| compound | symmetry | functional | remark | estimated bandgap energy [eV] |
|---|---|---|---|---|
| Al2CoNi12B3 | P-1 | ML-r2SCAN | - | 0.0 |
| Ti3Co6Sn2Si | I4/mmm | ML-r2SCAN | - | 0.0 |
| RbNiPaSe₃ | No. 44 | ML-r2SCAN+rVV10 | - | 0.5 |
| ordered CdTe₀.₈S₀.₂ | No. 156 | ML-r2SCAN+rVV10 | - | 0.6 |
| ZrSr2Ir7Cu2 | R-3m | ML-r2SCAN | - | 0.0 |
| ErHfN₂ | No. 141 | ML-r2SCAN | 4f levels left out | 0.0 |
| V5Cu4Si4 | I4/m | ML-r2SCAN | - | 0.0 |
| Au₃Zr | No. 225 | ML-r2SCAN | - | 0.0 |
| AgYZnAl | No. 216 | ML-r2SCAN | - | 0.0 |
| CsK2YbCr2O8 | Cm | ML-r2SCAN+U | - | 0.2 |
| Y₂Pt₂Bi | No. 127 | ML-r2SCAN | - | 0.0 |
| Sc₄Cu₅Pd₆Au₅ | No. 10 | ML-r2SCAN | - | 0.0 |
| La₃Au₄In₇ | No. 12 | ML-LDA | - | 0.0 |
| Zn6Cu5Ag4Au5 | R3m | ML-r2SCAN | - | 0.0 |
| Ca₈FeSn₂ | No. 12 | ML-r2SCAN | - | 0.0 |
| K₂SiF₆ | No. 186 | ML-r2SCAN | - | 7.7 |
| Y₁₁Co₄In₉ | No. 65 | ML-r2SCAN | - | 0.0 |
| Y₈MnSc₂₃O₄₈ | No. 1 | ML-r2SCAN | - | 1.5 |
| LaBO₃ | No. 15 | ML-r2SCAN | - | 5.3 |
| BaIn₂Sn₂As₂ | No. 166 | ML-r2SCAN+rVV10 | - | 0.0 |
| Zr2IrAu | Amm2 | ML-r2SCAN | - | 0.0 |
| Nd10Te24Pb5Se10S16 | I41md | ML-r2SCAN+D3 | 4f levels left out | 0.3 |
| CaMgTi₂O₄ | No. 2 | ML-r2SCAN+U | - | 1.1 |
| Co2Ti3W(PO4)6 | R3 | ML-r2SCAN+U | - | 0.9 |